Surrogate-model predictions for possibly hypothetical materials (not simulated directly).

formula, space group, case, functional, remark, result
non-crystalline S₄₆As₃₀Se₁₈Sb₆, -, -, ML-r²SCAN+D3, a learned potential made the glass, formation energy -0.05 eV/atom
non-crystalline N₁₅Si₈₅ (2.403 g/cc), -, -, ML-r²SCAN+rVV10, a learned potential made the glass, formation energy 0.00 eV/atom
Rb3Sc2CrS6, C2/m, -, ML-r²SCAN, -, hole mass 1.55 m_e
cubic MgTe₂, No. 205, Br-for-Te substitution, ML-HSE06, further charges may be stable, transition level above valence band (+1/0) 0.27 eV
orthorhombic Ca₈Gd₃InGa₄O₂₀, No. 62, 300 K, ML-r²SCAN+U, -, isotopically pure lattice thermal conductivity 2.44 W/(m K)
triclinic GdY₃Ta₈O₁₆, No. 1, "neutral O vacancy, at the O-rich extreme", ML-r²SCAN, -, formation energy 5.96 eV
Pm-3m Mg₃NF₃(100)/Pc Ag₂ZnSiS₄(010) stack, -, -, ML-r²SCAN+rVV10, this method failed a lab check, work of separation 0.63 J/m²
monoclinic PdAu₆Al₂, No. 12, -, ML-r²SCAN, -, plasma frequency 6.49 eV
orthorhombic Ce₂BiO₂, No. 25, "O vacancy migration, path: the easiest", ML-r²SCAN on a learned potential's paths, -, migration barrier 1.02 eV
non-crystalline In₀.₈B₀.₂O₀.₉₁N₀.₃₉, -, -, ML-r²SCAN+rVV10, a learned potential made the glass, formation energy -1.42 eV/atom
orthorhombic Na₅VO₄F₂, No. 38, -, ML-r²SCAN, -, static dielectric constant 5.74
cubic Sr₃CdO₄, No. 221, -, ML-r²SCAN, -, static dielectric constant 27.1
"AlₓGa₁₋ₓAs (x = 0.125)/GaP, strained to GaAs (110)", -, -, ML-HSE06 + SOC, this method failed a lab check, hole barrier from the first layer into the second 0.26 eV
P-6c2 BaTiSi₃O₉(11-20)/Fm-3m YN(100) junction, -, -, ML-r²SCAN+rVV10 with HSE06 band edges, -, valence offset (film less substrate) -3.31 eV
KNpO2(CO3), Pmn21, -, ML-r²SCAN, -, formation energy -2.51 eV per atom
orthorhombic La₂SnO, No. 63, (011) face, ML-r²SCAN, -, work function 2.92 eV
Ca2BiVO6, Cmc21, C on Bi's site, ML-HSE06, further charges may be stable, transition level above valence band (0/-1) 3.32 eV
RbGdP4O12, P21/c, -, ML-r²SCAN, -, shear modulus 31.3 GPa
hexagonal MgTe, No. 194, N-for-Te substitution, ML-HSE06, further charges may be stable, transition level above valence band (+1/0) 0.16 eV
W(110)/ZnTiO₃(10−14) (ilmenite structure) stack, -, -, ML-r²SCAN+rVV10 with HSE06 band edges, -, electron barrier 1.16 eV
Ni(001)/Li₂CO₃(001) (zabuyelite structure) stack, -, -, ML-r²SCAN+rVV10 with HSE06 band edges, -, electron barrier 3.75 eV
triclinic Na₃Li₃Yb₂Al₁₀Te₁₂S₈, No. 2, 300 K, ML-r²SCAN, -, isotopically pure lattice thermal conductivity 0.73 W/(m K)
Rh(111)/LaScO₃(001) (orthorhombic perovskite structure) stack, -, -, ML-r²SCAN+rVV10, this method failed a lab check, work of separation 1.67 J/m²
non-crystalline Se₄₉Ga₄₁Bi₁₀, -, -, ML-r²SCAN+rVV10, a learned potential made the glass, density 5.33 g/cm³